Calculated results with some random noise added

formula; space group; system; theory; remark; result
bixbyite indium oxide; -; vacancy-mediated fluorine diffusion on the oxygen sublattice, 3+ charge state; approximate DFT (r2SCAN); The guest and the vacancy have formal charges of one sign, so they may repel, and be kept together only by the definition; E_m (3D) 1.25 eV
hafnium silicate; I4_1/amd; lanthanum–nitrogen complex (La_Hf–N_O); approximate hybrid DFT (HSE06); "La_Hf–N_O(+4) may not be converged; the host may rearrange around La_Hf–N_O(+4); N_O(+5) may not be converged; the host may rearrange around N_O(+5)"; binding energy for (La_Hf-N_O)^{••••} formed from La_Hf′ + N_O^{•••••} (isolated defects minus complex) 1.7 eV
wurtzite gallium nitride; -; boron–silicon complex (B_Ga–Si_Ga); approximate hybrid DFT (HSE06); -; binding energy for (B_Ga-Si_Ga)^{•} formed from B_Ga^{×} + Si_Ga^{•} (isolated defects minus complex) 0.39 eV
monoclinic ZrO2; P21/c; Ta on Zr's site next to a vacancy of O; approximate hybrid DFT (HSE06); -; (0/−) defect level below the bottom of the conduction band 0.27 eV
α-quartz SiO2; P3221; C on O's site next to Hf on Si's site; approximate hybrid DFT (HSE06); "C_O–Hf_Si(+4) can rearrange into a lower defect; C_O–Hf_Si(+4) has rearranged away from the named sites; C_O–Hf_Si(+4) may not be converged; the host may rearrange around C_O–Hf_Si(+4)"; binding energy for (C_O-Hf_Si)^{••••} formed from C_O^{••} + Hf_Si^{×} + 2 h⁺ (isolated defects minus complex) 2.68 eV
zinc-blende GaSb; F-43m; Te on Sb's site next to Te on Sb's site; approximate hybrid DFT (HSE06); -; binding energy for Fermi energy at the conduction band edge (isolated defects minus complex) -0.36 eV
diamond-cubic Ge; Fd-3m; N on Ge's site next to Sn on Ge's site; approximate hybrid DFT (HSE06); -; (+/0) defect level above the top of the valence band 0.57 eV
fluorite-type calcium fluoride; -; vacancy-mediated gallium diffusion on the calcium sublattice, 1- charge state; approximate DFT (r2SCAN); -; E_m (3D) 2.15 eV
3C-gallium phosphide; -; vacancy–vacancy complex (V_Ga–V_P); approximate hybrid DFT (HSE06); -; (2−/3−) defect level above the top of the valence band 1.98 eV
β-silicon nitride; -; germanium–phosphorus complex (Ge_Si–P_Si); approximate hybrid DFT (HSE06); "Ge_Si–P_Si(-3) has rearranged away from the named sites; some electrons of Ge_Si–P_Si(-3) may be the host's own"; binding energy for (Ge_Si-P_Si)′′′ formed from Ge_Si′′ + P_Si′ (isolated defects minus complex) -0.25 eV
alpha-alumina; -; carbon–oxygen complex (C_Al–O_i); approximate hybrid DFT (HSE06); "some electrons of C_Al–O_i(-5) may be the host's own; C_Al–O_i(-5) may not be converged"; (3−/5−) defect level above the top of the valence band 7.34 eV
monoclinic hafnium oxide; -; titanium–vacancy complex (Ti_Hf–V_O); approximate hybrid DFT (HSE06); -; (+/0) defect level below the bottom of the conduction band 1.69 eV
HfZrO4; Pc; C on O's site next to F on O's site, an ordered alloy; approximate hybrid DFT (HSE06); -; (+/−) defect level above the top of the valence band 2.66 eV
sinoite (disilicon dinitride oxide); -; aluminum–aluminum complex (Al_Si–Al_Si); approximate hybrid DFT (HSE06); -; (+/0) defect level above the top of the valence band -0.16 eV
A-lanthanum oxide; -; fluorine–strontium complex (F_O–Sr_La); approximate hybrid DFT (HSE06); -; binding energy for Fermi energy at the conduction band edge (isolated defects minus complex) 0.41 eV
4H-silicon carbide; -; beryllium–beryllium complex (Be_Si–Be_Si); approximate hybrid DFT (HSE06); "Be_Si–Be_Si(0) may not be converged; Be_Si–Be_Si can rearrange into a lower defect"; binding energy for Fermi energy at the valence band edge (isolated defects minus complex) 0.36 eV
wurtzite AlN; P63mc; Y on Al's site next to Zn on Al's site; approximate hybrid DFT (HSE06); -; (+/0) defect level above the top of the valence band -0.26 eV
rhombohedral lanthanum aluminate; -; strontium–vacancy complex (Sr_La–V_La); approximate hybrid DFT (HSE06); "Sr_La–v_La(0) has rearranged away from the named sites; the host may rearrange around Sr_La–v_La(0)"; binding energy for (Sr_La-V_La)^{×} formed from Sr_La′ + V_La^{•} (isolated defects minus complex) 1.21 eV
beta-gallium oxide; C2/m; hafnium–nitrogen complex (Hf_Ga–N_O); approximate hybrid DFT (HSE06); -; (2+/+) defect level above the top of the valence band 1.67 eV
zinc-blende Si0.5Ge0.5; -; antimony–fluorine complex (Sb_Si–F_i), ordered mixed crystal; approximate hybrid DFT (HSE06); F_i can rearrange into a lower defect; binding energy for (Sb_Si-F_i)^{×} formed from Sb_Si^{•} + F_i′ (isolated defects minus complex) 0.52 eV
diamond cubic silicon; Fd-3m; gold–phosphorus complex (Au_Si–P_Si); approximate hybrid DFT (HSE06); -; binding energy for (Au_Si-P_Si)^{•} formed from Au_Si^{×} + P_Si^{•} (isolated defects minus complex) 0.46 eV
bulk 2H-tungsten disulfide; -; Si_i diffusion, neutral charge state; approximate hybrid DFT (HSE06); -; energy barrier for migration within the (0 0 1) plane 0.28 eV
zinc-blende gallium arsenide; -; nitrogen–oxygen complex (N_As–O_As); approximate hybrid DFT (HSE06); "the host may rearrange around N_As–O_As(-1); the host may rearrange around O_As(-1)"; binding energy for Fermi energy at the conduction band edge (isolated defects minus complex) 0.49 eV
bcc tungsten; -; vacancy-mediated molybdenum diffusion on the tungsten sublattice; approximate DFT (r2SCAN); -; E_m (3D) 1.57 eV
anatase titanium dioxide; -; W_i diffusion, 6+ charge state; approximate DFT (r2SCAN); In r2SCAN a form with the displaced host atom further from the guest, or the host further rearranged, lies up to 0.5 eV below the lowest compact form; E_m (3D) 2.81 eV
2H-tungsten diselenide; P6_3/mmc; vacancy–hydrogen complex (V_W–H_i); approximate hybrid DFT (HSE06); -; binding energy for (V_W-H_i)′ formed from V_W′′ + H_i^{•} (isolated defects minus complex) 1.71 eV
alpha-quartz GeO2; P3121; P on Ge's site next to interstitial H; approximate hybrid DFT (HSE06); "the host may rearrange around P_Ge–H_i(0); the host may rearrange around H_i(-1)"; binding energy for (P_Ge-H_i)^{×} formed from P_Ge^{•} + H_i′ (isolated defects minus complex) 1.01 eV
BN; F-43m; C on N's site next to a vacancy of B; approximate hybrid DFT (HSE06); "C_N–v_B(-3) may not be converged; C_N–v_B can rearrange into a lower defect"; (2−/3−) defect level above the top of the valence band 3.82 eV
carbon; Fd-3m; nitrogen–tin complex (N_C–Sn_C); approximate hybrid DFT (HSE06); -; binding energy for neutral pair from neutral constituents (isolated defects minus complex) 0.84 eV
InGaZnO4; P2/m; Mg on Zn's site next to Sn on Ga's site, an ordered alloy; approximate hybrid DFT (HSE06); -; binding energy for (Mg_Zn-Sn_Ga)^{•} formed from Mg_Zn^{×} + Sn_Ga^{•} (isolated defects minus complex) -0.29 eV